Machine-learning estimates, not calculations

formula, symmetry, system, method, result
4H-SiC, P63mc, Si on C's site next to a vacancy of C, ML-estimated hybrid DFT (HSE06), binding energy (positive if they attract) (Si_C(0) + v_C(+2) → Si_C–v_C(+2)) 0.81 eV
HfO2, Pca21, La on Hf's site next to interstitial Cr, estimated hybrid DFT (HSE06), binding energy (positive if they attract) (La_Hf(-1) + Cr_i(-1) → La_Hf–Cr_i(-2)) 0.3 eV
wurtzite AlN, P6₃mc, O_N-P_Al, ML-hybrid DFT (HSE06), binding energy (positive if they attract) (O_N(+1) + P_Al(+2) → O_N–P_Al(+3)) -1.74 eV